Compound & Space group & Functional & Optical dielectric constant (imaginary part, 633 nm) \\
\hline
CaSr3Rh & Pm-3m, cubic & ML-r2SCAN & 8.8 \\
Sr3BiPd2Au11 & P63/m, hexagonal & ML-r2SCAN & 15.4 \\
CuAuZn5 & P4/mmm, tetragonal & ML-r2SCAN & 13.9 \\
Mn2AlC & R3m, rhombohedral & ML-r2SCAN & 21.7 \\
Mg9Zn6In5Ni12Ir8 & Amm2, orthorhombic & ML-r2SCAN & 17.5 \\
Ti3Ir & Pnma, orthorhombic & ML-r2SCAN & 24.1 \\
BaAu10Ga2 & Fmmm, orthorhombic & ML-r2SCAN & 18.0 \\
La2P4TeSb3 & P-4m2, tetragonal & ML-r2SCAN & 17.5 \\
Ba7Ga4As9 & Pmmn, orthorhombic & ML-r2SCAN+rVV10 & 5.5 \\
Li2Pd5H3 & I4/mmm, tetragonal & ML-r2SCAN & 14.3 \\
Ca13Hg2 & P-1, triclinic & ML-r2SCAN & 5.1 \\
K2Gd2Bi2S & I4/mmm, tetragonal & ML-r2SCAN+rVV10 & 7.7 \\